# A fitted model's guesses for known or invented materials

| formula | space group | system | theory | median τ of heat-carrying phonons [ps] |
|---|---|---|---|---|
| Ga3CuPF14 | #1 | at T = 300 K | ML-r²SCAN | 3.60 |
| Li3In3Si3P2O17 | #62 | at T = 300 K | ML-r²SCAN | 11.4 |
| Ga4GeO8 | #12 | at T = 300 K | ML-r²SCAN | 13.7 |
| B2Pd4S6O | #2 | at T = 300 K | ML-r²SCAN | 30.1 |
| Y2OS2 | Immm | at 300 K | ML-r2SCAN+rVV10 | 11.7 |
| KZn4As3 | #123 | at T = 300 K | ML-r²SCAN | 4.9 |
| BiZnO(PO4) | #14 | at T = 300 K | ML-r2SCAN+U | 9.7 |
| FeIn2IrO8 | #65 | at T = 300 K | ML-r2SCAN+U | 9.0 |
| Dy3S2Br5 | Pnma | at 300 K | ML-r²SCAN | 4.6 |
| Ba2Ag5BiS6 | #12 | at T = 300 K | ML-r²SCAN | 3.80 |
| AgCoPtSe4 | #74 | at T = 300 K | ML-r²SCAN | 43 |
| Li9NO3 | Pm-3m | at 300 K | ML-r²SCAN | 2.15 |
| BaSrLa4F16 | #12 | at T = 300 K | ML-r²SCAN | 5.8 |
| Li3Y4AgTe8 | #12 | at T = 300 K | ML-r2SCAN+rVV10 | 9.0 |
| LaZn3Cu3P14 | Pca21 | at 300 K | ML-r2SCAN+rVV10 | 17.0 |
| BiAu3O6 | #12 | at T = 300 K | ML-r²SCAN | 5.9 |
| OsSbS | #14 | at T = 300 K | ML-r²SCAN | 48 |
| HgHfF6 | P21/c | at 300 K | ML-r²SCAN | 3.16 |
| NaIn(SeO4)2 | #148 | at T = 300 K | ML-r²SCAN | 2.47 |
| BaCo2(AsO4)2 (BCAO) | #148 | at T = 300 K | ML-r2SCAN+U | 5.6 |
| La7O7(O2)4 | Cm | at 300 K | ML-r2SCAN+U | 7.3 |
| Sr3Ga2P4 | #58 | at T = 300 K | ML-r2SCAN+rVV10 | 14.1 |
| Sr9Al5Zn5P15 | #55 | at T = 300 K | ML-r²SCAN | 13.6 |
| Rb2Mg3B3Se5 | #6 | at T = 300 K | ML-r2SCAN+rVV10 | 4.16 |
| BeP2O6 (beryllium metaphosphate) | #60 | at T = 300 K | ML-r²SCAN | 7.4 |
| NaLiCaThS4 | #45 | at T = 300 K | ML-r²SCAN | 8.4 |
| Cs2KPO4 | #11 | at T = 300 K | ML-r²SCAN | 4.7 |
| KHP3O2 | P21/c | at 300 K | ML-r²SCAN | 3.60 |
| PtTiO4 | Cmmm | at 300 K | ML-r²SCAN | 12.1 |
| NiVO(AsO4) | #15 | at T = 300 K | ML-r2SCAN+U | 9.0 |
| Pb4CdS5 | #79 | at T = 300 K | ML-r²SCAN | 5.4 |
| Ga8SbP7 | F-43m | at 300 K | ML-r²SCAN | 126 |